O<sub>44</sub>Sc<sub>7</sub>SnSr<sub>14</sub>Ti<sub>8</sub> in P3m1, #156
functional: ML-r²SCAN+U
predicted band gap: 0.0 eV